ML-r2SCAN+rVV10 gives amorphous SrON (57.2 at.% Sr, 14.1 at.% O and 28.7 at.% N) (remark: a learned potential made the glass) a formation energy of -1.33 eV/atom.

ML-r2SCAN+rVV10 predicts that amorphous Se-Sb-Te (39 at.% Sb and 13 at.% Te, balance Se) (remark: a learned potential made the glass) has a formation energy of -0.15 eV/atom.

ML-r2SCAN+rVV10 predicts that amorphous tantalum yttrium titanium silicon oxide (Y/(Ta+Y+Ti+Si) = 0.41, Ti/(Ta+Y+Ti+Si) = 0.07, Si/(Ta+Y+Ti+Si) = 0.04) (remark: a learned potential made the glass) has a formation energy of -3.42 eV/atom.

ML-r2SCAN+rVV10 gives amorphous Sb-C-N (28 at.% C and 4 at.% N, balance Sb, density 2.433 g/cm³) (remark: a learned potential made the glass) a formation energy of 0.28 eV/atom.

ML-r2SCAN+rVV10 predicts that W-Co glass (3 at.% Co, balance W, density 2.344 g/cm³) (remark: a learned potential made the glass) has a formation energy of 0.55 eV/atom.

ML-r2SCAN+rVV10 gives amorphous S-Ge-Te (21 at.% Ge and 16 at.% Te, balance S) (remark: a learned potential made the glass) a formation energy of -0.13 eV/atom.

ML-r2SCAN gives Co-Ge-Nb glass (24 at.% Ge and 17 at.% Nb, balance Co) (remark: a learned potential made the glass) a formation energy of -0.05 eV/atom.

ML-r2SCAN+rVV10 gives amorphous S-Se-W-Te (34 at.% Se, 8 at.% W and 6 at.% Te, balance S) (remark: a learned potential made the glass) a formation energy of -0.01 eV/atom.